Machine-learning estimates, not calculations

At the ML-predicted r2SCAN+rVV10 level, SrZn$_2$P$_2$ (10$\bar{1}$1) on BiI$_3$ (01$\bar{1}$2) shows a work of separation of 0.4 J/m². At the ML-predicted r2SCAN+rVV10 level, a Na (110) coating on LiCl (110) (remark: this method failed a lab check: a work of adhesion's change between two substrates) shows a work of separation of 0.3 J/m². According to ML-predicted r2SCAN+rVV10, a Li (110) coating on 4H-type SiC (11$\bar{2}$0) (remark: this method failed its lab check) has a work of separation of 2.4 J/m². According to ML-predicted r2SCAN+rVV10, Ni$_3$Se$_2$ (10$\bar{1}$1) on MoP (10$\bar{1}$1) has a work of separation of 2.4 J/m². At the ML-predicted r2SCAN+rVV10 level, Imm2 Cu2GeTe3(121) on Pm-3m Pd3Sn(111) shows a work of separation of 1.5 J/m². At the ML-predicted r2SCAN+rVV10 level, a Be (0001) coating on TiSi (001) (remark: this method has passed no lab check, and failed one on pairs that react) shows a work of separation of 2.5 J/m². At the ML-predicted r2SCAN+rVV10 level, Pm-3m KZnF3(100) on Fdd2 PtF4(100) shows a work of separation of 0.5 J/m². According to ML-predicted r2SCAN+rVV10, RbHgF$_3$ (110) on SrHfO$_3$ (001) has a work of separation of 1.9 J/m².